amorphous Ge12As24Te54Se10 was studied in ML-r2SCAN+D3 (remark: a learned potential made the glass), where its per-atom formation energy equals 0.07 eV/atom.
Within ML-r2SCAN+D3, amorphous Ga2As18Te46Se34 (remark: a learned potential made the glass) is found to have a per-atom formation energy of 0.05 eV/atom.
amorphous Ge23Si17As13Se47 was studied in ML-r2SCAN+D3 (remark: a learned potential made the glass), where its per-atom formation energy equals -0.16 eV/atom.
Within ML-r²SCAN, amorphous 34.4Y2O3·29.5Ta2O5·36.1SiO2 (remark: a learned potential made the glass) is found to have a per-atom formation energy of -3.29 eV/atom.
Within ML-r2SCAN+D3, amorphous Si8As23Te17Se52 (remark: a learned potential made the glass) is found to have a per-atom formation energy of -0.07 eV/atom.
amorphous Ga17Ge14S69 was studied in ML-r2SCAN+D3 (remark: a learned potential made the glass), where its per-atom formation energy equals -0.36 eV/atom.
amorphous Ga5Ge45Se50 was studied in ML-r2SCAN+D3 (remark: a learned potential made the glass), where its per-atom formation energy equals -0.16 eV/atom.
Within ML-r2SCAN+D3, amorphous Ga5Si12Te83 (remark: a learned potential made the glass) is found to have a per-atom formation energy of 0.03 eV/atom.
amorphous Ga7Si4Te38Se51 was studied in ML-r2SCAN+D3 (remark: a learned potential made the glass), where its per-atom formation energy equals -0.07 eV/atom.
Within ML-r²SCAN, amorphous La64Ti18Si18 oxide (remark: a learned potential made the glass) is found to have a per-atom formation energy of -3.45 eV/atom.
Within ML-r²SCAN, amorphous As76Ta24 oxide (remark: a learned potential made the glass) is found to have a per-atom formation energy of -2.12 eV/atom.
amorphous Si64Mg36 oxynitride with 22% N was studied in ML-r²SCAN (remark: a learned potential made the glass), where its per-atom formation energy equals -2.46 eV/atom.
amorphous 66.7SiO2·30.7Al2O3·2.6TiO2 was studied in ML-r²SCAN (remark: a learned potential made the glass), where its per-atom formation energy equals -3.00 eV/atom.
amorphous 32.4La2O3·56.1SiO2·7.2Al2O3·4.3Sc2O3 was studied in ML-r²SCAN (remark: a learned potential made the glass), where its per-atom formation energy equals -3.40 eV/atom.
Within ML-r²SCAN, amorphous 68.8Al2O3·9.8La2O3·12.5SiO2·8.9SrO (remark: a learned potential made the glass) is found to have a per-atom formation energy of -3.21 eV/atom.
amorphous Si0.67Ta0.27Al0.06O1.164N0.627 was studied in ML-r²SCAN (remark: a learned potential made the glass), where its per-atom formation energy equals -2.17 eV/atom.
amorphous Ge23Sb8Se57Te12 was studied in ML-r2SCAN+D3 (remark: a learned potential made the glass), where its per-atom formation energy equals -0.14 eV/atom.
amorphous La0.59Si0.41O1.485N0.147 was studied in ML-r²SCAN (remark: a learned potential made the glass), where its per-atom formation energy equals -3.25 eV/atom.
amorphous Si54Al46 oxynitride with 5% N was studied in ML-r²SCAN (remark: a learned potential made the glass), where its per-atom formation energy equals -2.87 eV/atom.
Within ML-r²SCAN, amorphous 87.6SiO2·9.6Al2O3·1.7La2O3·1.1Sc2O3 (remark: a learned potential made the glass) is found to have a per-atom formation energy of -2.98 eV/atom.
amorphous 98SiO2·2Ta2O5 was studied in ML-r²SCAN (remark: a learned potential made the glass), where its per-atom formation energy equals -2.92 eV/atom.
Within ML-r²SCAN, amorphous 49Ga2O3·45Al2O3·6Y2O3 (remark: a learned potential made the glass) is found to have a per-atom formation energy of -2.72 eV/atom.
amorphous Si0.74Ta0.26O1.132N0.665 was studied in ML-r²SCAN (remark: a learned potential made the glass), where its per-atom formation energy equals -2.11 eV/atom.
amorphous 44.9Ta2O5·43.5SrO·11.6SiO2 was studied in ML-r²SCAN (remark: a learned potential made the glass), where its per-atom formation energy equals -3.08 eV/atom.
amorphous Si0.83Sc0.17O1.254N0.441 was studied in ML-r²SCAN (remark: a learned potential made the glass), where its per-atom formation energy equals -2.47 eV/atom.
amorphous Si0.64Y0.3La0.06O1.257N0.375 was studied in ML-r²SCAN (remark: a learned potential made the glass), where its per-atom formation energy equals -2.77 eV/atom.
amorphous Ga6Sb10Te15Se69 was studied in ML-r2SCAN+D3 (remark: a learned potential made the glass), where its per-atom formation energy equals -0.05 eV/atom.
amorphous Si0.78Al0.15Sr0.07O1.259N0.397 was studied in ML-r²SCAN (remark: a learned potential made the glass), where its per-atom formation energy equals -2.46 eV/atom.
Within ML-r2SCAN+D3, amorphous Ge13S87 (remark: a learned potential made the glass) is found to have a per-atom formation energy of -0.06 eV/atom.
Within ML-r2SCAN+D3, amorphous Ta8Ge33Se59 (remark: a learned potential made the glass) is found to have a per-atom formation energy of -0.29 eV/atom.
Within ML-r2SCAN+D3, amorphous As56Se44 (remark: a learned potential made the glass) is found to have a per-atom formation energy of 0.02 eV/atom.
Within ML-r²SCAN, amorphous Sb48Mg36Al16 oxide (remark: a learned potential made the glass) is found to have a per-atom formation energy of -2.38 eV/atom.